crystal  functional  remark  result
amorphous Si₀.₅₂Sr₀.₂₇Y₀.₂₁O₁.₀₃N₀.₄  ML-r2SCAN  a learned potential made the glass  estimated E_gap (incl. tail states) 3.36 eV
amorphous Ga₁₄As₃₇Te₈Se₄₁ (at.%)  ML-HSE06  a learned potential made the glass  estimated energy gap excluding band tails 1.89 eV
amorphous Si₀.₈₈Sr₀.₁₂O₁.₀₄N₀.₅₆  ML-r2SCAN  a learned potential made the glass  estimated E_gap (incl. tail states) 3.44 eV
amorphous Si₀.₅₈Al₀.₂₈Sc₀.₁₄O₁.₀₁N₀.₅₂  ML-HSE06  a learned potential made the glass  estimated E_gap (incl. tail states) 4.23 eV
amorphous Ge₂₄Si₁₃As₁₈S₄₅ (at.%)  ML-r²SCAN+D3  a learned potential made the glass  estimated energy gap excluding band tails 1.80 eV
amorphous Ge₂₉Te₅₅Se₁₆ (at.%)  ML-HSE06  a learned potential made the glass  estimated energy gap excluding band tails 1.39 eV
amorphous Te14Ga18Se68  ML-r²SCAN+D3  a learned potential made the glass  estimated energy gap excluding band tails 1.21 eV
amorphous Ge₁₁As₄₄Te₂₀S₂₅ (at.%)  ML-HSE06  a learned potential made the glass  estimated energy gap excluding band tails 1.80 eV
amorphous Sr51Si39Sc10 oxynitride with 22% N  ML-r2SCAN  a learned potential made the glass  estimated E_gap (incl. tail states) 2.93 eV
amorphous Ge40As21Se39  ML-HSE06  a learned potential made the glass  estimated energy gap excluding band tails 1.71 eV
amorphous Ge₂₄Si₆Se₇₀ (at.%)  ML-HSE06  a learned potential made the glass  estimated energy gap excluding band tails 2.39 eV
amorphous Ta52Si48 oxide  ML-r2SCAN  a learned potential made the glass  estimated E_gap (incl. tail states) 3.96 eV